| formula | symmetry | method | predicted bandgap [eV] |
|---|---|---|---|
| In2PdSn | #107 | ML-r²SCAN | 0.00 |